None of the values below was calculated or measured; each is a machine-learned estimate of what the named method would yield. Some random noise has been added.

The short answer is that the ML-estimated r2SCAN relaxed film-substrate work of separation for the RuAl(110)-on-ζ-Fe2N-type W2C(111) interface carrying a sheet density of 1.3e15 S atoms per cm² (remark: not checked against measurements) is 2.17 J/m².
Q: What is the ML-estimated r2SCAN relaxed separation energy per unit area for Sn(100) in contact with TaSi2(10-11) (C40 structure) across an interface containing B impurities at 1.4e15 cm⁻² (remark: not checked against measurements)? A: 0.6 J/m².
The association energy (energy released on pairing, with all species neutral) for an interstitial Sc atom and Ga on the Si sublattice in adjacent positions in the SiGe lattice, according to ML-estimated HSE06, is 1.84 eV.
At the ML-estimated HSE06 level, the binding energy (cost of moving the two defects far apart, all species neutral) for Mo at a site normally held by Ti in the first coordination shell of Ca substituting for Ti in rutile TiO2 is 1.76 eV.
ML-estimated r2SCAN predicts the bulk-to-interface segregation energy for FeB4 (relaxed from COD 1512396) on Si(110) with In occupying one Si site at the interface (remark: an idealized interface) to be -1.2 eV.
For the work of adhesion (energy per area to part the interface into relaxed surfaces, leaving the impurity where the energy is lower) of the interface between Ag(111) and ε-TaN-type TaN(10-11) containing C at 0.55 monolayer coverage (remark: this method has passed no lab check, and failed one on pairs that react), ML-estimated r2SCAN+rVV10 yields 1.7 J/m2.
For the relaxed film-substrate work of separation for the Pt(001)/Pd-ended PdCoO2(0001) (delafossite structure) boundary decorated with 3.6e14 C atoms per square centimetre (remark: not checked against measurements), the ML-estimated r2SCAN value is about 3.35 J/m2.
As for an extra Zn atom between lattice sites next to an interstitial W atom in SiGe, the binding energy (neutral pair relative to its separate neutral parts, positive if bound) with ML-estimated HSE06 comes out at 1.12 eV.
In the case of the Cd (hcp)/Si(110) heterointerface hosting a single Mn interstitial (remark: an idealized interface), the segregation energy (dopant energy at the best interface site minus that inside the semiconductor) from ML-estimated r2SCAN is -0.8 eV.
The relaxed separation work (lower of the values for leaving the impurity on the film or on the substrate) for Al3Sc(111) bonded to Ti-ended TiB2(0001) (aluminium diboride structure) with a sheet density of 1.2e15 B atoms per cm² in between (remark: this method has passed no lab check, and failed one on pairs that react), according to ML-estimated r2SCAN+rVV10, is about 3.6 J/m².
Note that the ML-estimated r2SCAN+rVV10 relaxed separation energy per unit area for a layer of Pd(111) on a substrate of Al-ended γ-LiAlO2-type LiAlO2(101) with P at 0.77 monolayer coverage sandwiched between them (remark: this method failed a lab check: a work of adhesion's change between two substrates) is about 0.9 J/m².
The ML-estimated r2SCAN+rVV10 functional places the relaxed film-substrate work of separation for Ru(0001) bonded to MgGa2O4(001) (spinel structure) with 3.6e14 atoms/cm² of F in between (remark: this method failed a lab check: a work of adhesion's change between two substrates) at about 0.9 J/m2.
Checked the ML-estimated r2SCAN segregation energy (final minus initial energy as the dopant leaves the semiconductor interior for the best interface site) for Be substituting for Ge located at the Ge(111)/VSi2 boundary (remark: an idealized interface) and got -0.72 eV.
With ML-estimated r2SCAN, the dopant segregation energy (positive if the dopant prefers the semiconductor interior to every interface site) for a single P atom replacing Si at an interface site in the HfMo2 (relaxed from COD 1522747)/Si(001) stack (remark: an idealized interface) is -1.21 eV.
The neutral-state binding energy obtained with ML-estimated HSE06 for one Y atom in place of a host Si atom as a nearest neighbour of Ga on the Si sublattice in SiGe (F-43m) is about 0.5 eV.
The ML-estimated r2SCAN result for the best-site segregation energy of the ScGa3/Si(110) interface with the Ge-on-Si substitution (remark: an idealized interface) is 0.1 eV.
This section concerns a pair of adjacent defects in monolayer MoS2 comprising Mn occupying one Mo site and one C atom in place of a host S atom, whose neutral-pair binding energy in ML-estimated HSE06 is about 1.3 eV.
